Surrogate-model predictions

At the estimated HSE06 level, W on Hf's site next to interstitial Cr in monoclinic HfO2 (remark: shallow levels aren't counted) shows a thermodynamic +1/0 level above the valence band of 3.75 eV.